However they are worded, all statements below give machine-learned estimates of the named method's results, not calculations or measurements. Some random noise has been added.

Estimated binding energy (energy released when two neutral defects form a neutral pair) for a defect pair in wurtzite BeO with the Ge_Be substitutional defect next to an extra Na atom between lattice sites (ML-HSE06): 0.1 eV.
Question: For the CuAu(101)/C49-type TiSi2(010) stack with 12.8 atoms of Ti per square nanometre between the layers (remark: not checked against measurements), what is the relaxed work of separation (cost per unit area of detaching the film, with the impurity on the more favourable face) in ML-r2SCAN? Answer: 3.25 J/m².
ML-r2SCAN+rVV10 relaxed work of adhesion for the Fe(110)/delafossite-type PdCoO2(01-12) stack with 3.5e14 P atoms per square centimetre between the layers (remark: this method has passed no lab check, and failed one on pairs that react): 2.4 J/m².
With ML-HSE06, the defect-defect binding energy for SiGe (F-43m) with one Mg atom in place of a host Si atom sitting right next to a single Pt interstitial (remark: all defects neutral) is 1.68 eV.
If ML-r2SCAN is used for Sn occupying one Ge site at the interface of ZrN on Ge(001) (remark: an idealized interface), the resulting interface segregation energy (lowest-energy interface site minus semiconductor bulk site) is -0.47 eV.
Our ML-HSE06 estimate of the neutral-state binding energy for one F atom in an interstitial position next to substitutional Cr on the Ge site in Ge (Fd-3m) is about 1.88 eV.
